Estimates, from a fitted model

# ML-estimated shear modulus G [GPa]; ML-estimated bulk modulus B [GPa]; ML-estimated heat conductivity [W/(cm K)]
Ce2Gd3ScNb2O14: 69 139 0.0107
YbGe2 [Cmmm]: 38.4 69 0.141
YF2: 37.9 85 0.100
Co85Si15 [Im-3m, No. 229]: 83 197 0.280
FeCoCu2: 56 146 0.57
SrDy2Ga2O7: 77 160 0.0286
BaZn2Hg2: 16.5 41.4 0.157
Zn0.8Cd0.2Sb: 28.9 53 0.0222